Learned estimates of DFT results for possibly hypothetical materials

Formula	Symmetry	Functional	Result
Zr3Cu3Al2	P6_3/mcm, No. 193	ML-r2SCAN meta-GGA	CIELAB lightness 80.6
SrVOF5	Pbcm, No. 57	ML-r2SCAN meta-GGA	mh* along c 6.4 m_e